At the ML-r²SCAN with HSE06 band edges level, carbon on the antimony site in orthorhombic La2Ba3Sb4 (space group #62) (defect formation energy minimized over growth conditions) (remark: further charges may be stable) shows a defect formation energy E^f for a mid-gap Fermi level of 3.0 eV.
At the ML-HSE06+SOC level, In0.625Ga0.375As0.125P0.875/Al0.4375Ga0.5625As0.8125Sb0.1875 on a (001) In0.25Al0.75As substrate (remark: this method failed a lab check) shows a VBO (In0.625Ga0.375As0.125P0.875 relative to Al0.4375Ga0.5625As0.8125Sb0.1875) of -0.4 eV.
According to ML-r2SCAN meta-GGA, PdNiGe2 (space group P-3m1) has a formation energy per atom of -0.3 eV per atom.
According to ML-r²SCAN with HSE06 band edges, a CaAu5/BP (001) Schottky junction (remark: this method failed a lab check) has an n-type Schottky barrier height of 1.0 eV.
According to an ML model of the study of adsorption in HSE06+D4 (starting from r²SCAN's structures), tetragonal Al5Th7Ce7Si7N11(1 1 0) (space group #123) has an energy of adsorption of oxygen from D4-corrected HSE06 of -2.4 eV.
At the ML model of the study of a defect (r²SCAN, against HSE06's band edges) level, fluorine on the sulfur site in orthorhombic AlSm3S6 (space group #36) (remark: further charges may be stable) shows a defect formation enthalpy at mid-gap E_F under the growth conditions most favourable to the defect of 0.2 eV.
According to ML-r²SCAN+rVV10, non-crystalline Se-Zn (17 at.% Zn, balance Se) (remark: a learned potential made the glass) has an E-modulus of 17 GPa.
At the ML-r2SCAN meta-GGA level, the (10-1) surface of AgVTe2 (space group C2/m) shows a surface energy per unit area of 0.2 J/m².